Machine-learning estimates, not calculations

[surrogate r²SCAN+rVV10] ScAl3(110) on top of SrSn(010): W_sep = 1 J m-2
[surrogate r²SCAN+rVV10] InPO4(011) on top of AlGaN2(100) [wurtzite (11-20)]: W_sep = 1.5 J m-2
[surrogate r²SCAN+rVV10] TlSbTe2(0001) on top of hexagonal Si3N4(10-10): W_sep = 0.6 J m-2
[surrogate r²SCAN+rVV10] Ba(110) in contact with ZnTiO3(0001) (remark: this method failed a lab check: a work of adhesion's change between two substrates): W_sep = 1.8 J m-2
[surrogate r²SCAN+rVV10] tetragonal YSi2(103) on top of InSbS3(001) (remark: this method failed a lab check: work of separation): W_sep = 0.7 J m-2
[surrogate r²SCAN+rVV10] TbHg(111) on top of CaTi2O4(001): W_sep = 2.1 J m-2
[surrogate r²SCAN+rVV10] Ni(111) on top of AgGaTe2(110) (remark: this method failed a lab check: work of separation): W_sep = 1.7 J m-2
[surrogate r²SCAN+rVV10] I4/mcm Hf2Ge(112) on Fd-3m HfMo2(111): W_sep = 5.4 J m-2
[surrogate r²SCAN+rVV10] Zr5Ge3(10-10) on top of NbAu2(11-20): W_sep = 4.2 J m-2
[surrogate r²SCAN+rVV10] Ir(111) in contact with AlPO4(10−12) (remark: this method failed a lab check: a work of adhesion's change between two substrates): W_sep = 0.8 J m-2
[surrogate r²SCAN+rVV10] TiAl(101) on top of CaMoO4(101) (remark: this method failed a lab check: work of separation): W_sep = 1.8 J m-2
[surrogate r²SCAN+rVV10] ZrMo2(111) on top of CoSn2(110): W_sep = 4.3 J m-2
[surrogate r²SCAN+rVV10] Fdd2 Y3Ge5(001) on I-42d CuInTe2(001) (remark: this method failed a lab check: work of separation): W_sep = 1.3 J m-2
[surrogate r²SCAN+rVV10] AlP(110) on top of ZnF2(100): W_sep = 1.6 J m-2
[surrogate r²SCAN+rVV10] Pmmn Cu3Sn(100) on Fm-3m Cu(111): W_sep = 2.7 J m-2
[surrogate r²SCAN+rVV10] YPt2(100) on top of ferroelectric orthorhombic ZrO2(110) (remark: this method failed a lab check: work of separation): W_sep = 2.3 J m-2
[surrogate r²SCAN+rVV10] ZrSi2(010) on top of Nb(110): W_sep = 4.7 J m-2
[surrogate r²SCAN+rVV10] hexagonal La(0001) on top of Na3OCl(110) (remark: this method failed a lab check: work of separation): W_sep = 1 J m-2
[surrogate r²SCAN+rVV10] TiRe(100) on top of Pm(0001): W_sep = 3.7 J m-2
[surrogate r²SCAN+rVV10] SrPd5(11-21) on top of Cd(0001): W_sep = 2.4 J m-2
[surrogate r²SCAN+rVV10] CaMoO4(001) on top of Bi2Te3(0001): W_sep = 0.3 J m-2
[surrogate r²SCAN+rVV10] NbAs2(001) on top of NbP(001): W_sep = 4.1 J m-2
[surrogate r²SCAN+rVV10] CsHgF3(100) on top of KPrO2(10-14): W_sep = 1.7 J m-2
[surrogate r²SCAN+rVV10] Mo3Ge(110) on top of InP(110) (remark: this method failed a lab check: work of separation): W_sep = 3.3 J m-2